{"formula": "GaN with an Y0.6B0.4O1.29N0.14 overlayer", "xc": "ML-r2SCAN with hybrid band edges", "remark": "a learned potential made the glass; this method failed a lab check", "conduction-band offset ΔE_c (Y0.6B0.4O1.29N0.14 relative to GaN) [eV]": 2.23}
{"formula": "P3221 SiO2(01-11) on C2/m ZnV2O6(10-1)", "xc": "ML-r2SCAN+rVV10 with HSE06 band edges", "valence-band edge of SiO2 above that of ZnV2O6 [eV]": -0.82}
{"formula": "Hf5Co2As", "sg": "P-3", "xc": "ML-r2SCAN meta-GGA", "rigidity modulus [GPa]": 50}
{"formula": "SiSe2", "sg": "Ibam", "case": "As on Se's site", "xc": "an ML model of the study of a defect (r2SCAN+rVV10, against HSE06's band edges)", "remark": "further charges may be stable", "energy of formation of the defect with the Fermi energy at the gap centre, in the growth limit that favours it [eV]": 1.09}
{"formula": "P4/mmm TiAl(110) on F-43m InP(110)", "xc": "ML-r2SCAN+rVV10", "remark": "this method failed a lab check", "ideal work of separation (W_sep) [J/m²]": 1.79}
{"formula": "Ag2ZnSnSe2S2", "sg": "Fmm2", "case": "Se-site C (CSe)", "xc": "ML-r2SCAN with HSE06 band edges", "remark": "further charges may be stable", "(0/-) level relative to the valence band maximum [eV]": 0.59}
{"formula": "L-Mg2NF", "case": "Mg-site Al (AlMg)", "xc": "ML-HSE06 hybrid DFT", "remark": "further charges may be stable", "(+/0) level relative to the valence band maximum [eV]": 3.58}
{"formula": "Mn2V2CrNi", "sg": "P-3m1", "xc": "ML-r2SCAN meta-GGA", "electron-phonon resistivity at 300 K [μΩ·cm]": 27.9}